Estimates, from a fitted model

# ML-estimated energy gap [eV]; ML-estimated Debye temperature [K]; ML-estimated melting temperature T_m [K]; ML-estimated thermal conductivity [W/(m K)]
sodium vanadium barium oxide (NaVBaO4) (Imma): 3.66 341 1456 2.01
CdH6N2Br2: 4.30 226 611 1.47
B0.01Ga0.99As: 1.41 345 1428 22.9
CuGe0.96Se0.04O3: 3.43 363 1395 6.5
Co2Pt2O7: 1.20 411 1541 18.1
LaCoOSe: 0.96 257 1723 2.55
Ca0.4Mg0.6Cl2: 7.42 262 915 2.32
LiEu2Ge3AsSe8: 1.76 199 1037 0.75
NaP3O8: 7.57 422 897 2.35
Sr2V3S5O18 (Pnma): 2.43 376 1042 1.87
tungsten chloride (WCl3) (Fd-3m): 2.25 169 749 2.97
copper gadolinium potassium sulfide (Cu4Gd4K2S9): 1.94 270 1413 1.21
aluminum gallium arsenide (Al0.77Ga0.23As): 2.19 373 1675 19.3
Rb0.2Cs1.8NaBiCl6: 3.29 169 864 0.428
AgLa2S3F: 2.64 275 1597 1.32
rubidium neodymium selenide (RbNdSe4): 1.66 200 1223 1.00
Co0.5Cd0.5F2: 5.10 358 1250 2.39
KPr(WO4)2 (C2/c): 4.23 310 1565 2.58
Si0.06Ge0.94: 0.78 371 1000 15.3
indium bismuth zinc telluride (In1.3Bi0.7ZnTe4): 0.93 167 953 0.69
lithium antimonide (Li3Sb11): 0.45 190 684 9.2
CsAu0.75Cu0.25I3: 1.04 103 742 0.476
K2SnI0.2Br5.8: 2.59 134 753 0.55
Sn0.31Te0.28Pb0.69Se0.72: 0.10 182 1157 0.98
K2CdSnS4: 2.85 208 1099 1.18
Al7Ga2Ag3Sb8P2: 0.82 256 996 1.64
YSeClO3 (Pnma): 5.05 276 1176 2.61
Pr3AsS4.94Br2O0.06: 2.53 233 1298 0.79
GaH3NCl3: 5.54 215 440 1.45
BiSbTe2.9Se0.1: 0.17 162 845 0.97
rubidium yttrium thulium selenide (RbY0.7Tm0.3Se2): 3.10 228 1672 1.84
vanadium tin oxide (VSn2O4): 1.43 279 1223 2.79